ML-DFT (r2SCAN) gives Cs2 F6 Xe1 (space group No. 162) an effective mass of holes of 11.8 m0.
ML-DFT (r2SCAN) gives BaAgYSe3 (space group Pnma) an effective mass of holes of 0.77 m0.
ML-r2SCAN+rVV10 gives C4H10CuIN2 (space group No. 12) an effective mass of holes of 4.4 m0.
ML-r2SCAN+rVV10 gives B1 O8 Sn2 V1 Zr1 (space group No. 2) an effective mass of holes of 1.63 m0.
ML-DFT (r2SCAN) predicts that Ba1 F4 O2 Te1 (space group No. 1) has an effective mass of holes of 8.9 m0.
ML-r2SCAN+U gives As1 Co2 O5 (space group No. 58) an effective mass of holes of 3.06 m0.
ML-DFT (r2SCAN) gives F1 Nb1 O2 (space group No. 156) an effective mass of holes of 2.69 m0.
ML-r2SCAN+rVV10 gives Ag1 Lu1 Pu2 Te6 Tl2 (space group No. 5) an effective mass of holes of 0.90 m0.
ML-r2SCAN+rVV10 predicts that Tl3PaGe2Se6 (space group I41/acd) has an effective mass of holes of 0.67 m0.
ML-DFT (r2SCAN) predicts that Mg3 N5 P1 Si1 (space group No. 10) has an effective mass of holes of 1.45 m0.
ML-r2SCAN+rVV10 predicts that Ce1 H2 O6 V2 (space group No. 164) has an effective mass of holes of 3.7 m0.
ML-DFT (r2SCAN) predicts that Ca1 F12 Po1 Te1 Zn1 (space group No. 63) has an effective mass of holes of 2.77 m0.
ML-DFT (r2SCAN) gives orthorhombic TmAlO3 an effective mass of holes of 2.58 m0.
ML-r2SCAN+rVV10 predicts that CsBiMnCl6 (space group P312) has an effective mass of holes of 21.5 m0.
ML-DFT (r2SCAN) gives Bi1 Cs3 O8 P2 (space group No. 164) an effective mass of holes of 2.96 m0.
ML-DFT (r2SCAN) gives KNd(SO4)2 (space group P21/c) an effective mass of holes of 13.0 m0.
ML-r2SCAN+U predicts that CoHAsO4·H2O (space group R-3) has an effective mass of holes of 19.5 m0.
ML-r2SCAN+rVV10 gives Ag1 S3 Sb1 Sr1 (space group No. 11) an effective mass of holes of 1.25 m0.
ML-r2SCAN+rVV10 gives Rb2 Si3 Sn1 Te7 U1 (space group No. 3) an effective mass of holes of 3.5 m0.
ML-DFT (r2SCAN) gives BaLuHO2 (space group P1) an effective mass of holes of 2.03 m0.
ML-DFT (r2SCAN) gives KGe2IO6 (space group P21/c) an effective mass of holes of 6.9 m0.
ML-r2SCAN+rVV10 gives In4SiSe4 (space group Pa-3) an effective mass of holes of 1.28 m0.
ML-DFT (r2SCAN) predicts that Bi3 O14 Sb3 Zn2 (space group No. 166) has an effective mass of holes of 3.8 m0.
ML-DFT (r2SCAN) predicts that Ba1 Ca2 Mo1 N4 (space group No. 202) has an effective mass of holes of 4.8 m0.